This document contains no calculations or measurements, only machine-learned estimates of what each named method would give. Some random noise has been added.

The surrogate HSE06 prediction for the pairing energy (neutral pair from neutral constituents, positive if bound) of the vacancy–strontium complex (V_Si–Sr_Si) in zircon (ZrSiO4) is 1.5 eV.
At the surrogate HSE06 level, the interstitial detachment energy (cost of moving the added interstitial far from the cluster, all species neutral) for the vanadium interstitial added to a vacancy whose nearest neighbours include three Se in diamond-cubic Ge is 2.62 eV.
System: the complex formed when the W_i defect joins a monovacancy with four B substituted in its first shell in diamond-cubic Ge (No. 227) (remark: all defects neutral); functional: surrogate HSE06; stepwise interstitial binding energy: 4.9 eV.
In the case of As on O's site next to Hf on Ti's site in anatase TiO2 (I41/amd), the pair binding energy (positive if bound) for neutral defects from surrogate HSE06 is 0.1 eV.
